Predictions of a model fitted to DFT for materials that may not exist (not calculations).

ML-r2SCAN+rVV10 predicts that non-crystalline Al₂₁Si₁₁.₈Zr₄.₁O₆₃.₂ (remark: a learned potential made the glass) has a volumetric mass density of 3.13 g/cm³.